Predictions of a model fitted to DFT.

When F<sub>8</sub>FeK<sub>2</sub>Mo [P-1] is calculated with ML-r²SCAN+U, the shear modulus is 19 GPa.
When amorphous Si-Ti-P-O (cation ratio Si:Ti:P = 91:6:3) is calculated with ML-r²SCAN+rVV10 (remark: a learned potential made the glass), the Young's modulus is 64 GPa.